In place of calculations or measurements, all entries below give a machine-learned model's estimate of what the named method would yield. Some random noise has been added.

Method: estimated r2SCAN; property: film-substrate work of separation (including relaxation, with the impurity remaining on the surface where it is more stable); structure: the Ti(0001)/LaScO3(010) (orthorhombic perovskite structure) boundary decorated with 7.1e14 atoms/cm² of N (remark: not checked against measurements); value: about 2.1 J/m2.
For one Cl atom adsorbed on the sheet with Si at a site normally held by Se as its nearest neighbour in monolayer MoSe2, the neutral complex binding energy expected from estimated HSE06 is about 2.8 eV.
In the case of a complex of substitutional Sb on the Ti site and the Ti monovacancy at nearest-neighbour separation in tetragonal SrTiO3, the pair binding strength (energy by which the neutral pair lies below its separate neutral constituents) from estimated HSE06 is about 3.66 eV.
System: N on a host lattice site at the interface that SiGe(001) forms with Sb (remark: an idealized interface); functional: estimated r2SCAN; dopant segregation energy (positive if the dopant prefers the semiconductor interior to every interface site): -1.27 eV.
In estimated r2SCAN, the work of separation (relaxed, with the impurity staying on whichever surface gives the lower energy) associated with Ti2N(111) (anti-rutile structure) covered first with an amount of S equivalent to 1.50 ML and then with Pb(001) (remark: not checked against measurements) is 0.4 J/m2.
The estimated r2SCAN+rVV10 data give the work of separation for the Ba(110)/MoC(10-10) (tungsten carbide structure) junction incorporating Al at a dose of 1.1e15 cm^-2 (remark: this method has passed no lab check, and failed one on pairs that react) as about 1.79 J/m2.
As for the Si_O substitutional defect and Re substituting for Ga in adjacent positions in the β-Ga2O3 lattice (remark: all defects neutral), the pairwise binding energy with estimated HSE06 comes out at -0.2 eV.
The relaxed work of separation (impurity left on the energetically preferred surface) that estimated r2SCAN+rVV10 assigns to Al3Sc(111) on fluorite-type CaF2(111) with O at 0.17 monolayer coverage trapped beneath the film (remark: this method failed a lab check: a work of adhesion's change between two substrates) is 0.52 J/m2.
Estimated binding energy of the added interstitial for a single Sc interstitial added to the vacancy-centred B2V cluster in silicon (remark: all defects neutral) (estimated HSE06): 4.0 eV.
The short answer is that the estimated HSE06 pair binding strength (energy by which the neutral pair lies below its separate neutral constituents) for the Nb_i defect with one W atom in an interstitial position as its nearest neighbour in HfO2 (Pca21) is 1.1 eV.
Property: binding energy (cost of moving the two defects far apart, all species neutral); system: the 1NN complex of interstitial Pt with the P_Sr substitutional defect in SrTiO3; estimated HSE06 value: about 2.6 eV.
